Values estimated by a neural network for real and hypothetical materials (not calculations)

According to ML-r2SCAN+rVV10 shifted to the HSE06 gap, Se14H14O4 [P-1] has a static electronic birefringence of 0.5.
According to ML-r2SCAN meta-GGA, Tl2HgSe2 [Pbam] has a hole effective mass along c of 0.5 m0.
At the ML-r2SCAN meta-GGA level, a neutral tantalum vacancy defect (Vac_Ta) in LaTaRu2 [Pnma] (μ_Ta at the Ta-rich limit) shows a change in total magnetic moment of 0.0 μB.
At the ML-r2SCAN meta-GGA level, LaPtAlO [P4/nmm] shows a ρ_0λ along the best axis of 13 ×10⁻¹⁶ Ω m².
At the ML-r2SCAN meta-GGA level, Ca3In9Co5 [R-3] shows an interband ε_2 at 0.5 eV of 64.
According to ML-r2SCAN shifted to the HSE06 gap, Ba4ZrO6 [R-3c] has a static electronic birefringence of 0.026.
According to ML-r2SCAN meta-GGA, V4ZnGaN2 [P-6m2] has an interband ε_2 at 0.5 eV of 54.
According to ML-r2SCAN meta-GGA, Cu4AlSn3 [Pmm2] has a cohesive energy per atom of 3.6 eV/atom.
At the ML-r2SCAN meta-GGA level, Hf8Cu2H3Au10 [P-6m2] shows a Young's modulus of 145 GPa.
According to ML-r2SCAN meta-GGA, Co3Al2Ge2 [Immm] has a ratio of absorption cross-section to particle volume for a small sphere suspended in water at wavelengths of 400 to 700 nm of 15 μm²/μm³.
At the ML-r2SCAN meta-GGA level, Si7Ni2Ir12Ru5 [P4/mmm] shows a localized surface plasmon resonance quality factor −ε_1/ε_2 at 633 nm of 0.1.
According to ML-r2SCAN meta-GGA, Y2ScCu [Pnma] has a reflectance (λ = 450 nm) of 50 %.